# Properties predicted by machine learning for known or invented materials

* Na₂Nb₂V₃Cu₃O₁₃ in No. 15: ML-DFT (r2SCAN) mean phonon frequency 339 1/cm
* Ca4Hf9Zr3N16 in C2/m: ML-DFT (r2SCAN) 650 nm reflectance 70.6 %
* RhZr₂Te₆ in No. 166: ML-DFT (r2SCAN) shear-wave speed cs 1.39 km/s
* CrTe₂O₅ in No. 143: ML-r²SCAN+U shifted to the HSE06 gap real part of the complex refractive index at 589 nm 2.21